# Approximate values from a learned model for possibly hypothetical materials (not simulated directly)

ML-r²SCAN+rVV10 run on single-layer MoSe2 supported on NbN(100) finished: energy per unit area to separate the interface into unrelaxed slabs = 1.05 J m-2
ML-r²SCAN+rVV10 run on monolayer GaTe on Rh(100) finished: energy per unit area to separate the interface into unrelaxed slabs = 1.64 J m-2
ML-r²SCAN+rVV10 run on single-layer PbI2 supported on RhTe2 finished: energy per unit area to separate the interface into unrelaxed slabs = 0.21 J m-2
ML-r²SCAN+rVV10 run on single-layer WSSe (Se side down) supported on Os(0001) finished: energy per unit area to separate the interface into unrelaxed slabs = 1.15 J m-2
ML-r²SCAN+rVV10 run on single-layer WSSe (S side down) supported on RuAl(110) finished: energy per unit area to separate the interface into unrelaxed slabs = 1.39 J m-2
ML-r²SCAN+rVV10 run on single-layer SnS supported on HfSiS finished: energy per unit area to separate the interface into unrelaxed slabs = 0.35 J m-2
ML-r²SCAN+rVV10 run on single-layer PtS2 supported on Ru(10-11) finished: energy per unit area to separate the interface into unrelaxed slabs = 2.52 J m-2
ML-r²SCAN+rVV10 run on single-layer MoSSe (S side down) supported on Tl(10-10) finished: energy per unit area to separate the interface into unrelaxed slabs = 0.47 J m-2
ML-r²SCAN+rVV10 run on single-layer GeSe supported on Zn(0001) finished: energy per unit area to separate the interface into unrelaxed slabs = 0.59 J m-2
ML-r²SCAN+rVV10 run on single-layer HfS2 supported on PdTe2 finished: energy per unit area to separate the interface into unrelaxed slabs = 0.24 J m-2
ML-r²SCAN+rVV10 run on monolayer ZrS2 on Mo(111) finished: energy per unit area to separate the interface into unrelaxed slabs = 2.56 J m-2
ML-r²SCAN+rVV10 run on single-layer HfS2 supported on IrTe2 finished: energy per unit area to separate the interface into unrelaxed slabs = 0.26 J m-2
ML-r²SCAN+rVV10 run on monolayer MoSSe (Se side down) on Y(10-10) finished: energy per unit area to separate the interface into unrelaxed slabs = 1.78 J m-2
ML-r²SCAN+rVV10 run on single-layer PdS2 supported on Cr(110) finished: energy per unit area to separate the interface into unrelaxed slabs = 5.09 J m-2
ML-r²SCAN+rVV10 run on single-layer SnO supported on Pt(100) finished: energy per unit area to separate the interface into unrelaxed slabs = 2.82 J m-2
ML-r²SCAN+rVV10 run on monolayer PtS2 on Al(100) finished: energy per unit area to separate the interface into unrelaxed slabs = 0.82 J m-2
ML-r²SCAN+rVV10 run on single-layer SnO supported on W(100) finished: energy per unit area to separate the interface into unrelaxed slabs = 2.70 J m-2
ML-r²SCAN+rVV10 run on single-layer WSe2 supported on Re(10-10) finished: energy per unit area to separate the interface into unrelaxed slabs = 1.28 J m-2
ML-r²SCAN+rVV10 run on monolayer HfSe2 on WSi2(110) finished: energy per unit area to separate the interface into unrelaxed slabs = 0.77 J m-2
ML-r²SCAN+rVV10 run on monolayer SnS2 on Hf(0001) finished: energy per unit area to separate the interface into unrelaxed slabs = 8.51 J m-2
ML-r²SCAN+rVV10 run on single-layer SnS supported on NbS2 finished: energy per unit area to separate the interface into unrelaxed slabs = 0.49 J m-2
ML-r²SCAN+rVV10 run on single-layer BiOBr supported on Cd(10-10) finished: energy per unit area to separate the interface into unrelaxed slabs = 0.28 J m-2
ML-r²SCAN+rVV10 run on single-layer ZrNCl supported on 1T-TaS2 finished: energy per unit area to separate the interface into unrelaxed slabs = 0.24 J m-2